Learned estimates of DFT results

trigonal CaAg₂Se₂ in #164; ML-r²SCAN and r²SCAN+rVV10; ω_LO,max 230 cm-1